1. tetragonal Bi$_{2}$Pd$_{15}$Ca$_{3}$ in P4/mmm, #123: ML-r2SCAN modulus of rigidity 39 GPa